Ge<sub>1−x</sub>Sn<sub>x</sub> (x = 0.0625)/GaAs<sub>1−x</sub>Sb<sub>x</sub> (x = 0.5) heterostructure (substrate: In<sub>0.3125</sub>Al<sub>0.6875</sub>P(001)) / ML-HSE06+SOC (remark: this method failed a lab check) / electron barrier from the first layer into the second 0.18 eV
In<sub>x</sub>Ga<sub>1−x</sub>P (x = 0.5)/In<sub>0.1875</sub>Al<sub>0.375</sub>Ga<sub>0.4375</sub>As<sub>0.75</sub>Sb<sub>0.25</sub> heterostructure (substrate: GaAs(001)) / ML-HSE06+SOC (remark: this method failed a lab check) / electron barrier from the first layer into the second 0.06 eV
Si/Ge0.96875Sn0.03125 on Si0.25Ge0.75(001) / ML-HSE06+SOC (remark: this method failed a lab check) / electron barrier from the first layer into the second 0.70 eV
In<sub>0.3125</sub>Al<sub>0.3125</sub>Ga<sub>0.375</sub>Sb/InAs<sub>1−x</sub>P<sub>x</sub> (x = 0.875) heterostructure (substrate: GaSb(001)) / ML-HSE06+SOC (remark: this method failed a lab check) / electron barrier from the first layer into the second -0.74 eV
In<sub>0.5625</sub>Al<sub>0.3125</sub>Ga<sub>0.125</sub>As/GaAs<sub>1−x</sub>Sb<sub>x</sub> (x = 0.5625) heterostructure (substrate: GaAs(001)) / ML-HSE06+SOC (remark: this method failed a lab check) / electron barrier from the first layer into the second 0.32 eV
In<sub>x</sub>Ga<sub>1−x</sub>As (x = 0.9375)/In<sub>x</sub>Ga<sub>1−x</sub>P (x = 0.9375) heterostructure (substrate: InAs(110)) / ML-HSE06+SOC (remark: this method failed a lab check) / electron barrier from the first layer into the second 0.28 eV
Al<sub>0.125</sub>Ga<sub>0.875</sub>As<sub>0.375</sub>Sb<sub>0.625</sub>/Al<sub>0.125</sub>Ga<sub>0.875</sub>As<sub>0.5</sub>Sb<sub>0.5</sub> heterostructure (substrate: In<sub>0.375</sub>Al<sub>0.625</sub>As(001)) / ML-HSE06+SOC (remark: this method failed a lab check) / electron barrier from the first layer into the second -0.06 eV
In<sub>x</sub>Al<sub>1−x</sub>As (x = 0.5)/In<sub>0.1875</sub>Al<sub>0.0625</sub>Ga<sub>0.75</sub>As<sub>0.5</sub>Sb<sub>0.5</sub> heterostructure (substrate: InP(001)) / ML-HSE06+SOC (remark: this method failed a lab check) / electron barrier from the first layer into the second -0.05 eV
In0.5625Al0.4375As/In0.25Al0.75As0.5P0.5 on InP(001) / ML-HSE06+SOC (remark: this method failed a lab check) / electron barrier from the first layer into the second 0.15 eV
Al<sub>x</sub>Ga<sub>1−x</sub>Sb (x = 0.5625)/In<sub>x</sub>Ga<sub>1−x</sub>As (x = 0.8125) heterostructure (substrate: InP(001)) / ML-HSE06+SOC (remark: this method failed a lab check) / electron barrier from the first layer into the second -1.03 eV
GaAs0.75P0.25/In0.3125Al0.6875As0.9375Sb0.0625 on Ge(110) / ML-HSE06+SOC (remark: this method failed a lab check) / electron barrier from the first layer into the second -0.02 eV
In<sub>0.1875</sub>Ga<sub>0.8125</sub>As<sub>0.6875</sub>Sb<sub>0.3125</sub>/In<sub>0.4375</sub>Al<sub>0.5</sub>Ga<sub>0.0625</sub>As<sub>0.75</sub>Sb<sub>0.25</sub> heterostructure (substrate: GaAs<sub>0.375</sub>Sb<sub>0.625</sub>(001)) / ML-HSE06+SOC (remark: this method failed a lab check) / electron barrier from the first layer into the second 0.36 eV